ML estimates (not calculations):

## YLu3Ti2O10 (P-1)
ML-HSE06 results
high-frequency dielectric constant: 4.28